Surrogate-model predictions for real and hypothetical materials:

tetragonal C₁₄H₁₆N₂O (space group P4/nmm, tetragonal); ML-HSE06 hybrid DFT; estimated band-gap energy 4.0 eV
monoclinic Gd₂Te₄O₁₁ (space group C2/c, monoclinic); ML-HSE06 hybrid DFT; estimated band-gap energy 4.6 eV
Eu2SI2 (space group R-3m); ML-HSE06 hybrid DFT; estimated band-gap energy 1.5 eV
tetragonal Sr₄AuTeO (space group I4mm, tetragonal); ML-HSE06 hybrid DFT; estimated band-gap energy 0.0 eV
monoclinic Cs₅ClF₄ (space group C2/m, monoclinic); ML-HSE06 hybrid DFT; estimated band-gap energy 6.5 eV
Ba3Ga6Ge2As8 (space group P2/m); ML-HSE06 hybrid DFT; estimated band-gap energy 0.6 eV
Tl2GeS4 (space group C2/m); ML-HSE06 hybrid DFT; estimated band-gap energy 2.4 eV
monoclinic C₈H₅F₃OS (space group C2/c, monoclinic); ML-HSEsol; estimated band-gap energy 4.2 eV
BiGa15Te8Se32 (space group I-4); ML-HSEsol; estimated band-gap energy 1.8 eV
orthorhombic FrCu₂Br₃ (space group Cmcm, orthorhombic); ML-HSE06 hybrid DFT; estimated band-gap energy 3.2 eV
LiBe2BPb6O12 (space group P-4m2); ML-HSE06 hybrid DFT; estimated band-gap energy 2.2 eV
CoLa6N4 (space group Cmcm); ML-HSE06 hybrid DFT; estimated band-gap energy 0.0 eV